Estimates for ideal, clean interfaces

compound & theory & remark & interface separation energy [J/m^2] \\
\hline
bcc W(110)/ZnAl2S4(100) interface & estimated r²SCAN+rVV10 & this method failed a lab check: work of separation & 2.34 \\
Ag2F(10-10)/FeF2(101) interface & estimated r²SCAN+rVV10 & this method failed a lab check: work of separation & 0.93 \\
I4/mcm Mo5Si3(101) on I4/mcm Mo5Ge3(101) & estimated r²SCAN+rVV10 & - & 4.62 \\
Dy(0001)/Sr(0001) interface & estimated r²SCAN+rVV10 & - & 1.32 \\
Ga(001)/SrAgP(0001) interface & estimated r²SCAN+rVV10 & this method failed a lab check: work of separation & 1.29 \\
NiBr2(0001)/BaGeF6(01-12) interface & estimated r²SCAN+rVV10 & - & 0.15 \\
rhombohedral Ga2O3(01-12)/MgPdF6(01-12) interface & estimated r²SCAN+rVV10 & - & 0.77 \\
Ti(0001)/Ni3P(110) interface & estimated r²SCAN+rVV10 & - & 4.34 \\
P6/mmm TiB2(0001) on P42/mnm MoO2(100) & estimated r²SCAN+rVV10 & - & 4.44 \\
Zr3AlN(001)/hexagonal NbN(10-10) interface & estimated r²SCAN+rVV10 & - & 3.28 \\
P4/mbm Nb3Si2(100) on C2/m NbAs2(10-1) & estimated r²SCAN+rVV10 & - & 2.53 \\
NbAs2(20-1)/Cs2Se3(110) interface & estimated r²SCAN+rVV10 & this method failed a lab check: work of separation & 0.62 \\
I4/m Ba2CaWO6(001) on Fm-3m MgSe(100) & estimated r²SCAN+rVV10 & - & 0.83 \\
TaS2(0001)/cubic C(111) interface & estimated r²SCAN+rVV10 & this method failed a lab check: work of separation & 1.38 \\
Au2O3(010)/MgMoN2(0001) interface & estimated r²SCAN+rVV10 & - & 4.13 \\
P4/mmm TaRu(111) on I41/amd HfSiO4(110) & estimated r²SCAN+rVV10 & this method failed a lab check: work of separation & 1.54 \\